Estimates from a network trained on simulations for materials that may not exist

BaCaAg2Sb2 [P-3m1, no. 164], neutral Ba vacancy (VBa), Ba-rich by ML-r²SCAN+rVV10 → defect formation enthalpy ΔHf 3.35 eV
Fe2TeBr8 [Pnma, no. 62] by ML-r²SCAN+U+rVV10 → hole eff. mass 7.0 mₑ